Surrogate-model predictions

## 4H-SiC [#186], pair made of vanadium on the silicon site and bismuth on the silicon site
surrogate HSE06 results
E_b for (Bi_Si-vanadium_Si)^{2-} from Bi_Si^{-} + vanadium_Si^{-} (energy released on pairing): -0.03 eV

## wurtzite GaN, complex of S in place of one N atom and interstitial K
ML-HSE06 results
binding energy (positive if they attract) (S_N(+1) + K_i(+1) → S_N–K_i(+2)): -0.45 eV

## cubic diamond (C), B on C's site next to interstitial H
ML-HSE06 results
binding energy (positive if they attract) (Fermi level at the valence band's top): 2.07 eV

## β-Ga2O3, Re-on-Ga substitution and the Mg_Ga substitutional defect on neighbouring sites
estimated HSE06 results
binding energy for Mg_Ga(-1) + Re_Ga(0) → Mg_Ga–Re_Ga(-1): 0.06 eV

## diamond cubic Si, first-neighbour pair formed by Si at an interstitial site and P substituting for Si
surrogate HSE06 results
charge-conserving binding energy for P_Si(+1) + Si_i(+2) → P_Si–Si_i(+3): -0.72 eV

## monoclinic HfO2, Nb on the Hf sublattice adjacent to Nb on the Hf sublattice
ML-HSE06 results
binding energy evaluated at the host's own trapped hole's level: -0.13 eV

## HfZrO4 [Pc], Ca at a Hf site paired with an In atom occupying a Hf site, an ordered alloy
ML-HSE06 results
binding energy (positive if they attract) (Ca_Hf(-2) + In_Hf(-1) → Ca_Hf–In_Hf(-3)): -0.27 eV

## monoclinic ZrO2 [P21/c], nearest-neighbour pair of the As_O substitutional defect and Sr at a site normally held by Zr
surrogate HSE06 results
equilibrium binding energy at the host's own trapped hole's level: 0.95 eV

## α-quartz SiO2, 1NN complex of interstitial Li with a single Ca atom replacing Si
ML-HSE06 results
binding energy (attraction positive) for Ca_Si(0) + Li_i(+1) → Ca_Si–Li_i(+1): 1.08 eV

## zinc-blende SiGe [F-43m], Au_Ge-N_i pair, an ordered alloy
surrogate HSE06 results
neutral-state association energy: 1.07 eV

## sapphire (Al2O3), one Ga atom in place of a host Al atom and one Fe atom in place of a host Al atom side by side
ML-estimated HSE06 results
binding energy with the Fermi level at mid-gap: 0 eV